## amorphous Tb2O3 on monolayer WSe2
ML-r2SCAN with hybrid band edges results
remark: a learned potential made the glass; this method failed a lab check; 4f levels left out
conduction band offset of Tb2O3 with respect to WSe2: 2.51 eV